According to ML-r²SCAN+rVV10 with HSE06 band edges, I-42d AgGaS2(101) on F-43m InSb(110) has a valence offset (film less substrate) of -1.16 eV. According to ML-r²SCAN+rVV10 with HSE06 band edges, a Li2Se(110) (Fm-3m)/Zn3P2(100) (P4_2/nmc) stack has a valence offset (film less substrate) of -1.85 eV. At the ML-r²SCAN+rVV10 level, a (010) slab of Eu3Mo3RuO11 in Amm2, #38 shows a surface energy of 1.59 J/m². At the ML-r²SCAN+rVV10 level, the Ta5N6(0001) (P6_3/mcm)/GdVO4(100) (I4_1/amd) interface (remark: this method failed a lab check) shows a work of separation of 1.94 J/m². At the ML-DFT-HSE06 level, copper(II) hydrogen selenite (Cu(HSeO3)2) in P2_1/c, #14 shows a predicted band gap of 4.14 eV. According to ML-DFT-r2SCAN, Ca2BN2F in Pnma, #62 has a bulk modulus of 79 GPa. According to ML-DFT-r2SCAN, V2CrMn3 in P4/mmm, #123 has a shear modulus of 80 GPa. At the ML-DFT-HSE06 level, glassy Si–As–Se (18 at.% Si, 29 at.% As and 53 at.% Se) (remark: a learned potential made the glass) shows a predicted gap without tail states of 2.46 eV. At the ML-r²SCAN+rVV10 and HSE06 level, Cs7KPd4SeS7 in Ibam, #72 shows an electronic permittivity of 4.65. According to ML-r²SCAN+rVV10, amorphous Sb51P6Se43 (remark: a learned potential made the glass) has a formation energy of -0.08 eV/atom. According to ML-HSE06 with spin–orbit coupling, Al0.5625Ga0.4375As0.8125P0.1875/Hg0.125Zn0.5Cd0.375S grown on MgS(110) (remark: this method failed a lab check) has an electron barrier from the first layer into the second of -0.77 eV. According to ML-DFT-r2SCAN, Al3WB8 in P6/mmm, #191 has a formation energy of -0.08 eV per atom. According to ML-HSE06 on a learned potential's paths, Ba migration by the vacancy mechanism in BaMo(AsO4)2 in P-1 (charge: 2, path: the easiest) has a migration barrier of 1.61 eV. According to ML-G0W0 with spin-orbit coupling, strontium zinc oxide (SrZnO2) in R-3m, #166 has a predicted band gap of 4.91 eV. At the ML-r²SCAN+rVV10 with HSE06 band edges level, C2/m NbSb2(001) on F-43m GaN(100) (remark: this method failed a lab check) shows an electron barrier of 0.97 eV. According to ML-DFT-r2SCAN, Mg7ZnO8 in P4/mmm, #123 has an electronic permittivity by r2SCAN of 3.20.